# Surrogate-model predictions for possibly hypothetical materials (not simulated directly)

Sr3ScPd8 (space group R3m)
functional: ML-r2SCAN
interband ε2 (5 eV): 5.52

Ba2Ca3Sn16Pt5 (space group P4/mmm)
functional: ML-r2SCAN
interband ε2 (5 eV): 6.09

CdSc₄S₅ (cadmium scandium sulfide) (space group I4/m)
functional: ML-r2SCAN
interband ε2 (5 eV): 5.98

intermetallic MgRu₅Cu₂ (space group I4/mmm)
functional: ML-r2SCAN
interband ε2 (5 eV): 6.35

intermetallic NiRhMgAl (space group F4̄3m)
functional: ML-r2SCAN
interband ε2 (5 eV): 5.87

intermetallic Y₃ZrAu₄ (space group P4/mmm)
functional: ML-r2SCAN
interband ε2 (5 eV): 7.21

intermetallic Sc₄RhPd₃ (space group P4/mmm)
functional: ML-r2SCAN
interband ε2 (5 eV): 13.6

Ca2LaS3 (space group P4/mmm)
functional: ML-r2SCAN
interband ε2 (5 eV): 4.26

intermetallic CaLu₂Hf₃In (space group I4/mmm)
functional: ML-r2SCAN
interband ε2 (5 eV): 6.15

intermetallic LaFe₆Ni₆ (space group P6/mmm)
functional: ML-r2SCAN
interband ε2 (5 eV): 6.45

intermetallic ErCu₂Ga₂ (space group P4/nmm)
functional: ML-r2SCAN
interband ε2 (5 eV): 8.16

intermetallic Pd₅Fe₆Bi (space group Immm)
functional: ML-r2SCAN
interband ε2 (5 eV): 6.64

Co2SiAl (space group Fm-3m)
functional: ML-r2SCAN
interband ε2 (5 eV): 7.56

intermetallic ZrPdZn (space group P6₃/mmc)
functional: ML-r2SCAN
interband ε2 (5 eV): 7.93

intermetallic La₄Mo₃Au (space group P4/mmm)
functional: ML-r2SCAN
interband ε2 (5 eV): 7.62

Ba₂InSi (barium indium silicide) (space group Amm2)
functional: ML-r2SCAN
interband ε2 (5 eV): 5.25